Properties predicted by machine learning for real and hypothetical materials.

Formula  Functional  Remark  Work of adhesion (at most twice the metal's surface energy) [J/m²]
Zr(0001) on TaN(110) (rock salt structure)  ML-r2SCAN+rVV10  this method failed a lab check  3.97